Estimated by a model fitted to DFT

Formula, Theory, Remark, W_sep [J/m2]
tetragonal CoPt (001) with a cubic Ba3SnO (100) overlayer, ML-r2SCAN+rVV10, -, 2.56
Cmc21 Rb2Se3(110) on Fm-3m NaF(100), ML-r2SCAN+rVV10, -, 0.21
cubic YRh2 (100) with a rhombohedral NiS (11-20) overlayer, ML-r2SCAN+rVV10, -, 3.35
cubic GaAs (110) with a cubic ScPt (110) overlayer, ML-r2SCAN+rVV10, this method failed a lab check: work of separation, 1.88
trigonal BaMg2As2 (10-11) with a monoclinic TaSb2 (20-1) overlayer, ML-r2SCAN+rVV10, this method failed a lab check: work of separation, 0.66
K(110) on SiO2(110) (rutile structure), ML-r2SCAN+rVV10, this method failed a lab check: a work of adhesion's change between two substrates, 0.89
P42/mnm TaO2(100) on Pca21 ZrO2(210), ML-r2SCAN+rVV10, this method failed a lab check: work of separation, 2.17
hexagonal SrAg5 (11-21) with a tetragonal TiAl3 (112) overlayer, ML-r2SCAN+rVV10, -, 2.07
trigonal Ti2O (10-10) with a cubic SmRh (111) overlayer, ML-r2SCAN+rVV10, -, 3.97
rhombohedral Tl2O (0001) with a tetragonal Ba2ZnN2 (110) overlayer, ML-r2SCAN+rVV10, -, 0.54
I4/mmm In(110) on Pm-3m CsAu(110), ML-r2SCAN+rVV10, this method failed a lab check: work of separation, 0.77
cubic CuAu3 (111) with a hexagonal MoC (10-10) overlayer, ML-r2SCAN+rVV10, -, 2.66
rhombohedral CaCN2 (01-12) with a cubic KI (100) overlayer, ML-r2SCAN+rVV10, -, 0.26
rhombohedral Ba3P2O8 (0001) with a cubic NdHg (110) overlayer, ML-r2SCAN+rVV10, this method failed a lab check: work of separation, 0.58
cubic ZnCr2O4 (100) with a rhombohedral Ni3S2 (10-11) overlayer, ML-r2SCAN+rVV10, this method failed a lab check: work of separation, 1.33
I41md NbP(103) on R-3c Ni3C(10-14), ML-r2SCAN+rVV10, -, 3.87
Ti (0001)/tetragonal zirconia-structured HfO2 (001), ML-r2SCAN+rVV10, this method failed a lab check: a work of adhesion's change between two substrates, 3.07
rhombohedral RbDyO2 (0001) with a cubic Rb2SnCl6 (111) overlayer, ML-r2SCAN+rVV10, -, 0.31
Pbcn V2C(010) on I4/mmm Pt2Si(112), ML-r2SCAN+rVV10, -, 3.73
cubic ZnGa2O4 (111) with a hexagonal Zr3Al3C5 (0001) overlayer, ML-r2SCAN+rVV10, this method failed a lab check: work of separation, 2.62
orthorhombic OsSb2 (110) with a tetragonal Sn (100) overlayer, ML-r2SCAN+rVV10, this method failed a lab check: work of separation, 0.87
Fd-3m PrPt2(111) on Pm-3m ScRh3(111), ML-r2SCAN+rVV10, -, 3.8
tetragonal IrO2 (110) with a tetragonal Nb4N5 (001) overlayer, ML-r2SCAN+rVV10, -, 3.14
orthorhombic BaCu4S3 (010) with a cubic Au (111) overlayer, ML-r2SCAN+rVV10, this method failed a lab check: work of separation, 0.74
Pnma CaZrO3(100) on Fd-3m Co3O4(110), ML-r2SCAN+rVV10, -, 2.54
hexagonal Re (0001) with a W (110) (Pm-3n) overlayer, ML-r2SCAN+rVV10, -, 5.49
cubic CoSi (110) with an orthorhombic Pd3B (001) overlayer, ML-r2SCAN+rVV10, -, 3.23
cubic Mo3Ge (100) with a rhombohedral Ni3C (10-14) overlayer, ML-r2SCAN+rVV10, -, 4.81
Pm-3m YZn(100) on I4/mcm Mo5Ge3(100), ML-r2SCAN+rVV10, -, 2.89
tetragonal CuAlSe2 (101) with a hexagonal PdTe (10-10) overlayer, ML-r2SCAN+rVV10, this method failed a lab check: work of separation, 0.51
cubic BeSe (100) with a cubic Mo3Ga (100) overlayer, ML-r2SCAN+rVV10, this method failed a lab check: work of separation, 2.3
cubic NbIr3 (100) with a cubic NbN (100) overlayer, ML-r2SCAN+rVV10, -, 3.86